{"compound": "melt-quenched amorphous Co₇₅In₁₀P₁₅", "method": "ML-r²SCAN", "remark": "a learned potential made the glass; the modulus is about 15% above a fully relaxed glass's", "elastic modulus [GPa]": 134}